AlTi2O5 in Cc; ML-r2SCAN+U; electron effective mass: 4.4 m_0
amorphous Ti–Hf–P–O (18.9 at.% Ti, 9.5 at.% Hf, 4.2 at.% P and 67.4 at.% O); ML-r2SCAN+rVV10 (remark: a learned potential made the glass); density: 5.26 g/cm^3